At the ML-DFT (r2SCAN) level, paired Mo-on-Te and Te-on-Mo antisites in NbMoTe4 in Pm, monoclinic (charge: 0) shows an energy cost of swapping two nearby atoms of 4.62 eV.
At the ML-DFT (r2SCAN) level, the interface between Mo3Ag and ZrO2 (remark: a learned potential made the glass; this method failed a lab check) shows an eWF of 3.98 eV.
At the ML-r2SCAN+rVV10 with HSE06 band edges level, Ni(001) on KTaO3(110) (cubic perovskite structure) shows an n-type Schottky barrier height of -0.17 eV.
At the ML-DFT (r2SCAN) level, Nb2VPO10 in C2/c, monoclinic (at 300 kelvin) shows a lattice contribution to thermal conductivity in the isotopically pure limit of 3.8 W/m-K.
At the ML-r2SCAN+rVV10 level, BL CrCu2S4 (remark: this method failed a lab check) shows a work of separation of 0.321 J/m².
According to ML-DFT (r2SCAN), the (150) surface of Zr2NiGeSi3 in Cmcm, orthorhombic has an E_vac − E_F of 4.36 eV.
At the ML-DFT (r2SCAN) level, IrAl4Ge in I41/amd shows a predicted E_g of 0.00 eV.
At the ML-DFT (r2SCAN) level, CuMnCr4S8 in F-43m, cubic shows a formation energy from the elements of -0.99 eV per atom.
According to ML-DFT (r2SCAN), the (110) surface of HfCrSnTa in Pmmm, orthorhombic has an E_vac − E_F of 4.24 eV.
At the ML-r2SCAN+U+rVV10 and HSE06 level, TlMo2S2F7 in Pmmn, orthorhombic shows a high-frequency dielectric constant of 3.55.
At the ML-r2SCAN+U level, KNiSbO4 in C2, monoclinic shows a formation energy from the elements of -1.63 eV per atom.
According to ML-r2SCAN+rVV10 with HSE06 band edges, the 1L-SnSe2/Ti3C2Cl2 interface (remark: this method failed a lab check) has an n-type Schottky barrier height of 0.19 eV.
At the ML-DFT (r2SCAN) level, amorphous GeO2–Sc2O3–Y2O3 (81.7 mol% GeO2, 14.2 mol% Sc2O3, 4.1 mol% Y2O3) (remark: a learned potential made the glass) shows a predicted electronic gap counting tail states of 3.72 eV.
According to an ML model of the study of a defect (r2SCAN, against HSE06's band edges), a Li interstitial in FeGeSi30 in P1, triclinic (remark: further charges may be stable) has a defect formation energy at mid-gap under the most favorable growth conditions of 0.30 eV.
At the ML-HSE06+SOC level, the CdTe/HgZnTe (Hg content 50%) heterojunction on CdTe(001) (remark: this method failed a lab check) shows a CBO (Hg0.5Zn0.5Te − CdTe) of -0.43 eV.
At the ML-DFT (r2SCAN) level, Ta5Co2Ge in I4/mcm shows a formation energy from the elements of -0.23 eV per atom.
According to ML-r2SCAN, quasi-harmonic to first order, PbCdO3 in R3c has a r²SCAN orientation-averaged coefficient of linear thermal expansion at 300 K of 8.0 10⁻⁶/K.
According to ML-DFT (r2SCAN), Rb3AcNp2O9 in Cm (at 300 K) has a lattice contribution to thermal conductivity in the isotopically pure limit of 2.10 W/m-K.
According to ML-r2SCAN+rVV10, YTiMn4BiClO12 in P-1, triclinic has a shear modulus of elasticity of 60 GPa.
At the ML-DFT (r2SCAN) level, Si3BC3P in R3m, rhombohedral (remark: without LO-TO splitting) shows a highest-frequency Γ mode without LO–TO splitting of 965 cm^-1.
According to ML-DFT (r2SCAN), the (001) surface of In2WO4 in I4/mmm, tetragonal has an E_vac − E_F of 3.89 eV.
According to ML-DFT (r2SCAN), amorphous ZrO2–Bi2O3–TeO2 (78.4 mol% ZrO2, 17 mol% Bi2O3, 4.7 mol% TeO2) (remark: a learned potential made the glass) has a total dielectric constant (electronic + ionic) of 24.6.
According to ML-r2SCAN and HSE06, GdBiO3 in P63/mmc has a high-frequency dielectric constant of 4.81.
At the ML-DFT (r2SCAN) level, amorphous Hf0.6Si0.4O1.45N0.36 (remark: a learned potential made the glass) shows a total dielectric constant (electronic + ionic) of 13.4.
According to ML-r2SCAN+U, La4Ga2O9 in P2_1/c, monoclinic has a bulk modulus K of 110 GPa.
At the ML-DFT (r2SCAN) level, TiMnSc2 in P4/mmm, tetragonal shows a predicted E_g of 0.00 eV.
According to ML-r2SCAN+rVV10, Mn(SH)Br in P3m1 has a predicted E_g of 2.28 eV.
According to ML-DFT (r2SCAN), WTi2Rh3 in P4/mmm has a formation energy from the elements of -0.61 eV per atom.
According to an ML model of a learned potential, amorphous Ge14Sb4Te62Se20 (at.%) has a density (d) of 5.22 g/cm³.
According to ML-HSE06+SOC, the AlAs/In0.25Al0.75As0.875P0.125 heterojunction on Ge0.9Sn0.1(110) (remark: this method failed a lab check) has a VBO (AlAs − In0.25Al0.75As0.875P0.125) of -0.08 eV.
According to ML-r2SCAN+rVV10, amorphous SnO2–La2O3 (91.9 mol% SnO2, 8.1 mol% La2O3) (remark: a learned potential made the glass) has a mass per unit volume of 6.50 g/cm³.
At the ML-r2SCAN+rVV10 level, amorphous Si0.34Al0.3B0.29Ca0.07O0.55N0.73 (remark: a learned potential made the glass) shows a formation energy per atom of -1.87 eV per atom.